{"formula": "1L-SnS supported on Zn(0001)", "xc": "ML-r2SCAN+rVV10", "unrelaxed work of adhesion [J m-2]": 0.54}